Estimates, from a fitted model

# ML-estimated lattice constant c [Å]; ML-estimated Debye temperature Θ_D [K]; ML-estimated volume per atom [Å³/atom]
RbNa2SbTe4 [P3221] 9.4, 124, 36.2
La3InFeSe7 [P63] 6.1, 212, 26.1
Ba3Si2S6 [P-31c] 10.6, 232, 26.5
CsBa4Nb3O12 [P63mc] 15.2, 316, 16.43
TlCo2P2 [I4/mmm] 14.4, 261, 16.82
B6Co2La5 [R-3m] 12.5, 329, 17.28
K3Mo2O9 [P63/mmc] 10.5, 255, 16.91
La5CuPb3 [P63/mcm] 6.9, 153, 31.2
Ti0.6Ir0.4O2 [P42/mnm] 5.1, 553, 10.52
Mn2Pd0.95Ag0.05Pt [P4/mmm] 4.43, 335, 14.65
NiMn6Ge6 [P6/mmm] 7.0, 432, 13.96
Lu3Ge4Co29B10 [P4/nmm] 6.3, 448, 10.69
Ti3Ge2 [P4/mbm] 3.68, 468, 16.15
Ba3In2WO9 [P-3m1] 8.1, 408, 14.38
Tb0.5Ba0.392Sr0.008Cd0.1FeO3 [R-3c] 15.6, 452, 11.92
Mg0.8Zn1.2Bi [P4/nmm] 7.6, 176, 24.6
SiAgGe [P-62m] 6.2, 285, 18.76
Ba3ZrSb5 [P63/mcm] 7.4, 199, 33.3
SrRu2Al1.4P0.6 [I4/mmm] 11.0, 315, 18.79
CoGeAg2S4 [I-42m] 10.6, 244, 20.8
TaGaPt [P63/mmc] 7.0, 276, 16.86
La3GaCdTe7 [P63] 7.2, 183, 32.5
Li1.36Ni0.79N0.97Cu0.03 [P6/mmm] 5.9, 468, 11.34
YbPt6Ge6 [P6/mmm] 7.0, 232, 16.81
Ba3InIr2S9 [P63/mmc] 12.8, 236, 23.3
Al16Ba17O57Pt4Zn8 [I4/m] 6.2, 376, 14.87
Ca5Ga3F19 [I4cm] 8.6, 403, 13.18
Ta0.4Ti0.4Nb0.8Hf0.4AlC [P63/mmc] 16.0, 471, 14.45
SmZrSb [I4/mmm] 16.8, 233, 25.6
LiMnAg3C6N6 [P312] 7.6, 200, 17.37
Sc3Fe [I-42m] 6.0, 323, 20.4
Nd3CoGaO7 [P63] 7.1, 395, 13.46